Estimates, from a fitted model

# ML-estimated Debye characteristic temperature [kelvin]; ML-estimated melting point [K]; ML-estimated average volume per atom [Å³/atom]; ML-estimated formation enthalpy [eV/atom]; ML-estimated thermal conductivity [W/(cm K)]
CdGeN2 460 1600 13.1 -0.13 0.210
Fe0.95Ni0.05Se0.963 213 1200 18.9 -0.36 0.0346
BaVGd2O6 367 2200 14.1 -3.4 0.0156
LaSbSeSO 223 1300 23 -1.9 0.0140
Sn2NdNaS6 264 1200 23 -1.2 0.0093
NaAs 242 860 24 -0.40 0.0138
Ti0.04V0.96Fe1.23S3 341 1400 16.9 -0.8 0.0292
Pd5Ga2Er 285 1500 15.6 -0.8 0.260
BaFe2As0.96P1.04 (I4/mmm) 343 1600 19.2 -0.76 0.0301
Pb6PdIr9Cu4Er 207 1400 17.4 -0.12 0.084
KGe2O4 402 1300 14.1 -2.1 0.0356
BaNiTe2 194 1400 29 -1.0 0.0103
In0.3Fe0.7F3 353 980 13.7 -2.6 0.0356
Ca4Sb2Pb3O15 402 1700 13.1 -2.1 0.0198
Eu1.6La0.4O3 (Ia-3) 347 2400 16.3 -3.5 0.0358
AgTa4Tm 235 2100 19.4 -0.04 0.147
Ni0.1Pd0.9Ge 303 1100 15.6 -0.45 0.254
F0.07FeLaO0.93P 361 1800 16.8 -2.1 0.0357
NiB6 937 1700 7.5 -0.12 0.390
BiSmSe 197 1600 27 -1.4 0.109
PdCoTa 342 1700 14.2 -0.29 0.277
InTi6Sn6 341 1500 19.9 -0.42 0.0288
MnSiAg 317 1200 15.7 -0.08 0.064
ZnNa 208 540 24 -0.01 0.460